Surrogate-model predictions

crystal & functional & remark & result \\
\hline
Pt$_2$Si$_3$(0001) on YB$_6$(111) & ML-estimated r2SCAN+rVV10 & - & work of separation per unit area 2.07 J/m2 \\
YB$_4$(100) on ZrGeO$_4$(001) & ML-estimated r2SCAN+rVV10 & this method failed a lab check: work of separation & work of separation per unit area 1.54 J/m2 \\
Immm Ti3B4(001) on P63/mmc YCuO2(10-10) & ML-estimated r2SCAN+rVV10 & this method failed a lab check: work of separation & work of separation per unit area 1.8 J/m2 \\
In(101) on RuAl(111) & ML-estimated r2SCAN+rVV10 & - & work of separation per unit area 3.57 J/m2 \\
TaMoN(001) on HfRu(111) & ML-estimated r2SCAN+rVV10 & - & work of separation per unit area 2.98 J/m2 \\
HfSi$_2$(010) on Gd$_2$BiO$_2$(103) & ML-estimated r2SCAN+rVV10 & - & work of separation per unit area 2.1 J/m2 \\
I4/mmm NbPd3(101) on P4/mmm MnIr(110) & ML-estimated r2SCAN+rVV10 & - & work of separation per unit area 4.44 J/m2 \\
Ta$_4$N$_5$(001) on VP(10-10) & ML-estimated r2SCAN+rVV10 & - & work of separation per unit area 1.42 J/m2 \\
P21/m HfTe3(001) on Pbcm CaNb2O4(100) & ML-estimated r2SCAN+rVV10 & this method failed a lab check: work of separation & work of separation per unit area 1.18 J/m2 \\
TaB$_2$(10-11) on NiSi$_2$(110) & ML-estimated r2SCAN+rVV10 & - & work of separation per unit area 2.45 J/m2 \\
film of W(110) on B-terminated CuAl2-type Ta$_2$B(001) & ML-estimated r2SCAN+rVV10 & this method has passed no lab check, and failed one on pairs that react & interface separation energy 5.98 J/m2 \\
R3m GeTe(11-20) on Fm-3m PbS(111) & ML-estimated r2SCAN+rVV10 & - & work of separation per unit area 0.32 J/m2 \\
I4/mmm Ca2ZnN2(110) on Fm-3m Na2O(110) & ML-estimated r2SCAN+rVV10 & - & work of separation per unit area 0.74 J/m2 \\
P63/mmc Hf2S(0001) on P63/mmc Cr2AlC(0001) & ML-estimated r2SCAN+rVV10 & - & work of separation per unit area 4.75 J/m2 \\
WSi$_2$(001) on Pt$_5$Se$_4$(001) & ML-estimated r2SCAN+rVV10 & - & work of separation per unit area 2.05 J/m2 \\
Ti$_3$AlC$_2$(0001) on CuAl(10-1) & ML-estimated r2SCAN+rVV10 & - & work of separation per unit area 3.65 J/m2 \\
Zr$_5$Si$_3$(10-10) on Rh$_2$P(110) & ML-estimated r2SCAN+rVV10 & - & work of separation per unit area 4.04 J/m2 \\
Ba$_2$Nb$_5$O$_9$(001) on LaCuO$_2$(01-12) & ML-estimated r2SCAN+rVV10 & this method failed a lab check: work of separation & work of separation per unit area 1.11 J/m2 \\
film of Cr(110) on anti-anatase-type Mo$_2$N(101) & ML-estimated r2SCAN+rVV10 & this method has passed no lab check, and failed one on pairs that react & interface separation energy 4.6 J/m2 \\
V$_2$O$_5$(001) on MnPS$_3$(001) & ML-estimated r2SCAN+rVV10 & - & work of separation per unit area 0.23 J/m2 \\
MoSi$_2$(001) on Zr$_9$S$_2$(001) & ML-estimated r2SCAN+rVV10 & - & work of separation per unit area 4.21 J/m2 \\
Cu$_3$Al(001) on Co$_2$B(110) & ML-estimated r2SCAN+rVV10 & - & work of separation per unit area 3.84 J/m2 \\
YSF(10-10) on BeTe(110) & ML-estimated r2SCAN+rVV10 & - & work of separation per unit area 0.7 J/m2 \\
Cmcm LaRh(010) on R3c Ag3AsSe3(11-20) & ML-estimated r2SCAN+rVV10 & this method failed a lab check: work of separation & work of separation per unit area 1.97 J/m2 \\
film of Cu(001) on C40-type NbSi$_2$(0001) & ML-estimated r2SCAN+rVV10 & this method has passed no lab check, and failed one on pairs that react & interface separation energy 3.57 J/m2 \\
Fm-3m Pb(100) on P4/mbm Ta3B2(111) & ML-estimated r2SCAN+rVV10 & - & work of separation per unit area 2.27 J/m2 \\
Fm-3m InTe(111) on Fd-3m LiGa(110) & ML-estimated r2SCAN+rVV10 & - & work of separation per unit area 0.8 J/m2 \\
Pm-3m PaIr3(100) on Fm-3m Cu(111) & ML-estimated r2SCAN+rVV10 & - & work of separation per unit area 3.75 J/m2 \\
CdZnTe$_2$(001) [zincblende (100)] on KCl(100) & ML-estimated r2SCAN+rVV10 & - & work of separation per unit area 0.32 J/m2 \\
Co$_2$MnGa(110) on AgInS$_2$(110) & ML-estimated r2SCAN+rVV10 & this method failed a lab check: work of separation & work of separation per unit area 1.89 J/m2 \\
film of Al(111) on MnP-type NiSi(111) & ML-estimated r2SCAN+rVV10 & this method has passed no lab check, and failed one on pairs that react & interface separation energy 2.67 J/m2 \\
film of Ir(001) on WC-terminated ζ-Fe2N-type W$_2$C(110) & ML-estimated r2SCAN+rVV10 & this method has passed no lab check, and failed one on pairs that react & interface separation energy 5.52 J/m2 \\